- crystalline Ta3V on top of a-ZrO2: ML-r2SCAN (remark: a learned potential made the glass) unrelaxed work of adhesion 3.79 J m⁻²
- In3Zr on top of a-Al2O3: ML-r2SCAN (remark: a learned potential made the glass) unrelaxed work of adhesion 0.64 J m⁻²